Approximate values from a learned model for possibly hypothetical materials

With ML-r2SCAN+rVV10 with HSE06 band edges, we obtain for an I-42d ZnGeAs2(110)/P42/mnm SnO2(110) heterostructure, lattice match 3 a valence band offset of ZnGeAs2 with respect to SnO2 of 2.96 eV.
With ML-DD-r2SCANH, we obtain for Sr6Mg(CO3)7 (R-3) an estimated electronic band gap of 9.34 eV.
With ML-DFT (r2SCAN), we obtain for the (210) surface of Y2Ge2O7 (Pnma) (from the bulk band edges) an E_vac − E_VBM of 7.37 eV.
With ML-r2SCAN+rVV10, we obtain for LaAgSb2O5 (Pc) a conduction-band effective mass of 0.78 m0.
Calculations on the Y(0001)–single-layer HfS2 interface with ML-r2SCAN+rVV10 yield an unrelaxed work of separation W_sep of 2.62 J/m2.
With ML-DFT (r2SCAN), we obtain for La9Mn3Co16Ni8 (Pm-3m) a ħω_p of 2.16 eV.
Calculations on a C2/c YNbO4(22-1)/P-3m1 La2O2S(01-11) heterostructure with ML-r2SCAN+rVV10 with HSE06 band edges yield a valence band offset of YNbO4 with respect to La2O2S of -1.42 eV.
With ML-HSE06 with spin–orbit coupling, we obtain for the GaSb–Al0.125Ga0.875As heterointerface on a (001) GaSb substrate (remark: this method failed a lab check) a conduction band offset of Al0.125Ga0.875As with respect to GaSb of -0.62 eV.
Calculations on the MgAg/6H-SiC(000-1) interface with ML-r2SCAN with HSE06 band edges (remark: this method failed a lab check) yield an electron injection barrier of 1.99 eV.
With ML-r2SCAN+rVV10 with HSE06 band edges, we obtain for Pm-3m ScPt3(110) on a R32 Ga7Te10(01-12) substrate (remark: this method failed a lab check) an electron injection barrier of 0.96 eV.
Calculations on amorphous La₀.₃₅Si₀.₂₉B₀.₂₄Al₀.₁₂O₁.₆₄₅ with ML-r2SCAN+rVV10 (remark: a learned potential made the glass) yield a tensile modulus of 72 GPa.
Calculations on the copper vanadium oxide CuV2O6 (P321) with ML-r2SCAN+U (remark: without LO-TO splitting) yield a highest phonon wavenumber at q = 0 (without LO–TO splitting) of 957 cm^-1.
With ML-r2SCAN+rVV10, we obtain for Pb(111)/rock salt-type LiF(110) (remark: this method failed a lab check) an ideal work of separation (W_sep) of 0.32 J/m2.
Calculations on the lutetium gold antimonide Lu3Au3Sb4 (I-43d) with ML-DFT (r2SCAN) yield an isotopically pure average lattice thermal conductivity at room temperature (r2SCAN, BTE) of 1.07 W m⁻¹ K⁻¹.
With ML-DFT (r2SCAN), we obtain for Cu3TaSeS3 (R3m) an ε(0) of 6.18.
Calculations on Sc0.7La0.3O1.5 on a single-layer MoSe2 substrate with ML-r2SCAN with hybrid band edges (remark: a learned potential made the glass; this method failed a lab check) yield a conduction band discontinuity (Sc0.7La0.3O1.5 relative to MoSe2) of 2.98 eV.